Machine-learning estimates, not calculations

Pnnm Bi2O2S(021) on Fm-3m K2PdCl6(111); estimated r²SCAN+rVV10; work of separation: 0.3 J/m²
F-43m InP(110) on I-42d CuGaS2(101); estimated r²SCAN+rVV10; work of separation: 0.9 J/m²
Zr5Al3C(0001) (P6_3/mcm) on top of CuI(10-10) (P6_3mc); estimated r²SCAN+rVV10 (remark: this method failed a lab check: work of separation); work of separation: 1.8 J/m²
R-3 MgPdF6(01-12) on Pbca HfO2(010); estimated r²SCAN+rVV10; work of separation: 1.5 J/m²
Ag(111) (Fm-3m) on top of ZrSe2(0001) (P-3m1); estimated r²SCAN+rVV10 (remark: this method failed a lab check: work of separation); work of separation: 0.8 J/m²
YSi2(103) (I4_1/amd) on top of ScGe2(010) (Cmcm); estimated r²SCAN+rVV10; work of separation: 1.9 J/m²
CaCl2(110) (Pnnm) on top of GaS(0001) (P6_3/mmc); estimated r²SCAN+rVV10; work of separation: 0.2 J/m²
P63/mmc AuSn(0001) on I-42d AgGaTe2(101); estimated r²SCAN+rVV10 (remark: this method failed a lab check: work of separation); work of separation: 1.1 J/m²
In(110) (I4/mmm) on top of PtSi(100) (Pnma); estimated r²SCAN+rVV10; work of separation: 2.1 J/m²
RuO2(101) (P4_2/mnm) on top of Bi4Se3(0001) (R-3m); estimated r²SCAN+rVV10; work of separation: 0.6 J/m²
R-3m NaTlO2(10-14) on I4/mcm BaTe2(112); estimated r²SCAN+rVV10; work of separation: 0.7 J/m²
RbAu(110) (Pm-3m) on top of ZnSe(100) (F-43m); estimated r²SCAN+rVV10; work of separation: 0.7 J/m²
LaBi(100) (Fm-3m) on top of GaPO4(10-12) (P3_121); estimated r²SCAN+rVV10 (remark: this method failed a lab check: work of separation); work of separation: 1.6 J/m²
SrAgP(10-10) (P6_3/mmc) on top of La2O3(0001) (P-3m1); estimated r²SCAN+rVV10; work of separation: 0.5 J/m²
PbS(110) (Fm-3m) on top of AlInN2(100) (Pmc2_1) [wurtzite (11-20)]; estimated r²SCAN+rVV10; work of separation: 0.9 J/m²
ZrSi2(010) (Cmcm) on top of TaB(111) (Cmcm); estimated r²SCAN+rVV10; work of separation: 4.2 J/m²
K(110) (Im-3m) on top of ScB2(10-11) (P6/mmm); estimated r²SCAN+rVV10; work of separation: 0.9 J/m²
AuSn4(010) (Ccce) on top of SrSe(100) (Fm-3m); estimated r²SCAN+rVV10 (remark: this method failed a lab check: work of separation); work of separation: 0.7 J/m²
Nb3Sn(111) (Pm-3n) on top of ZrO2(101) (P4_2/nmc); estimated r²SCAN+rVV10 (remark: this method failed a lab check: work of separation); work of separation: 1.8 J/m²
Fm-3m TaN(100) on R-3 TiNb3O6(10-11); estimated r²SCAN+rVV10 (remark: this method failed a lab check: work of separation); work of separation: 1.6 J/m²
SrCN2(01-12) (R-3m) on top of Ac2O3(0001) (P-3m1); estimated r²SCAN+rVV10; work of separation: 1 J/m²
Na(110) on AlF3(10−10) (rhombohedral trifluoride structure); estimated r²SCAN+rVV10 (remark: this method failed a lab check: a work of adhesion's change between two substrates); work of separation: 0.8 J/m²
VB(010) (Cmcm) on top of Zr2Si(001) (I4/mcm); estimated r²SCAN+rVV10; work of separation: 4.9 J/m²
Mg(0001) (P6_3/mmc) on top of CuScO2(10-10) (P6_3/mmc); estimated r²SCAN+rVV10 (remark: this method failed a lab check: work of separation); work of separation: 1 J/m²
Sc(0001) bonded to TiSi2(111) (C49 structure); estimated r²SCAN+rVV10 (remark: this method has passed no lab check, and failed one on pairs that react); work of separation: 3.4 J/m²
Zr5Te4(110) (I4/m) on top of AgGaS2(110) (I-42d); estimated r²SCAN+rVV10 (remark: this method failed a lab check: work of separation); work of separation: 0.7 J/m²
MnIr(101) (P4/mmm) on top of Cu3Sn(100) (Pmmn); estimated r²SCAN+rVV10; work of separation: 3.4 J/m²
Ir(111) bonded to TaN(110) (rock salt structure); estimated r²SCAN+rVV10 (remark: this method has passed no lab check, and failed one on pairs that react); work of separation: 4.5 J/m²
I-43d Y2C3(100) on R-3m LiPb(10-11); estimated r²SCAN+rVV10; work of separation: 1.6 J/m²
Mo3Ge(110) (Pm-3n) on top of SrTl(111) (Pm-3m); estimated r²SCAN+rVV10; work of separation: 2.5 J/m²
BaZnOS(110) (Cmcm) on top of KAuO2(001) (Pmmm); estimated r²SCAN+rVV10; work of separation: 0.5 J/m²
V(110) (Im-3m) on top of ZrSi2(001) (Cmcm); estimated r²SCAN+rVV10; work of separation: 3.9 J/m²